Estimated by a model fitted to DFT

formula & symmetry & case & method & remark & result \\
\hline
rutile titanium dioxide & - & C$_{\mathrm{O}}$–V$_{\mathrm{O}}$ pair & surrogate HSE06 & shallow levels aren't counted & transition level below conduction band (+2/0) 0.82 eV \\
α-quartz silica & - & N$_{\mathrm{O}}$–V$_{\mathrm{Si}}$ pair & ML-estimated HSE06 & shallow levels aren't counted & transition level below conduction band (+1/0) 4.93 eV \\
HfZrO4 & Pc & Al on Hf's site next to a vacancy of Zr, an ordered alloy & estimated HSE06 & shallow levels aren't counted & transition level below conduction band (-3/-5) 3.36 eV \\
α-quartz germania & - & Si$_{\mathrm{O}}$–Ti$_{\mathrm{Ge}}$ pair & estimated HSE06 & shallow levels aren't counted & transition level below conduction band (+2/+1) 2.73 eV \\